Estimates, from a fitted model

# ML-estimated bulk modulus B [gigapascals]; ML-estimated θ_D [K]; ML-estimated elastic modulus [GPa]
MoC, 351, 756, 546
Cs24Si136, 77, 409, 120
YB3, 161, 738, 280
Ta4Br5Cl15, 10.8, 129, 17
YbGeS, 71, 285, 120
Zr0.92O0.08CoSb, 136, 395, 200
Ba5CaO6, 80, 307, 100
PtFe13, 160, 402, 200
As0.9P0.1, 37.8, 250, 63
LiZnCl3, 20.7, 224, 26
SmFeN3, 159, 443, 200
Ta3Co3C, 274, 371, 310
CsP2, 13.8, 158, 18
FeI, 22.4, 147, 31
Eu2Si2Te7, 27.8, 155, 33
Ga0.76In0.24S, 36.1, 242, 51
Rb2Mg(CO3)2, 49.8, 356, 66
Rh5Sn, 225, 351, 240
CaNa3P5O15, 48.2, 469, 67
Mo0.9W0.1C, 360, 762, 574
Ge0.03Sn0.97O2, 212, 555, 260
CaRu4Sn12, 101, 263, 110
SrCo7O12, 203, 576, 230
KAsWO6, 61, 340, 90
Ba2CaFe2(BiTe4)2, 33.6, 167, 44
SrHf(VO4)2, 69, 365, 90
CuAg2MoS5, 27.1, 202, 34
SrFe0.4Co0.6O3, 136, 442, 160
LaAgSn (P-62m), 64, 246, 90
ScAg3F6, 58, 209, 35
Ta3O4, 226, 418, 280
S4Sc3, 81, 441, 120